Task: estimate the ML-r²SCAN+rVV10 result for cubic La₂Zr₂O₇(110) grown on cubic Cu(110), fit 3 (remark: this method failed a lab check).
Answer: work of separation W_sep 1.09 J m-2

Q: What does ML-r²SCAN+rVV10 give for the (110) surface of Li2MgGe (F-43m)?
A: The IP is 3.59 eV.

Task: estimate the ML-DFT-r2SCAN result for trigonal Cs₃NaRu₂O₈ (P3̄m1, No. 164).
Answer: E_f -1.46 eV atom⁻¹

Task: estimate the ML-DFT-HSE06 result for monoclinic Sm₃ReO₈ (P2₁/c, No. 14) (remark: 4f levels left out).
Answer: predicted energy band gap 3.06 eV